Estimated by a model fitted to DFT

Within ML-estimated HSE06, Ga in place of one Si atom paired with Lu replacing a Si atom in α-quartz SiO2 is found to have a binding energy (positive if they attract) (between neutral defects) of 1.05 eV. The 1NN complex of substitutional In on the Ga site with Be on the Ga sublattice in zinc-blende GaAs [F-43m] was studied in ML-predicted HSE06, where its binding energy for E_F pinned at mid-gap equals 0.02 eV. The Ag_Zn-N_S pair in zinc-blende ZnS was studied in ML-predicted HSE06, where its binding energy of the pair in charge state 0 equals 0.8 eV. Within estimated HSE06, Re occupying one Sn site as a nearest neighbour of Be at an interstitial site in rutile SnO2 [P42/mnm] is found to have a pair binding energy for a Fermi level at the valence band's top of -1.97 eV.